Approximate values from a learned model for possibly hypothetical materials (not first-principles results)

Ca2SnZn2 (space group Immm) by ML-r2SCAN => bulk modulus −V(∂P/∂V) 45 GPa
Ba3CaGe2O6 (space group P-3m1) by ML-r2SCAN => bulk modulus −V(∂P/∂V) 72 GPa
Gd2CaO4 (space group P1) by ML-r2SCAN => bulk modulus −V(∂P/∂V) 117 GPa
Ga2Zn2YBa2 (space group R-3m) by ML-r2SCAN => bulk modulus −V(∂P/∂V) 23 GPa
Co2LaB2N (space group I4/mmm) by ML-r2SCAN => bulk modulus −V(∂P/∂V) 198 GPa
YLi3P2 (space group P-3m1) by ML-r2SCAN+rVV10 => bulk modulus −V(∂P/∂V) 64 GPa
Zn2Ti4Ni (space group I4/mmm) by ML-r2SCAN => bulk modulus −V(∂P/∂V) 129 GPa
Cu5Pd6Ta (space group Pmmm) by ML-r2SCAN => bulk modulus −V(∂P/∂V) 184 GPa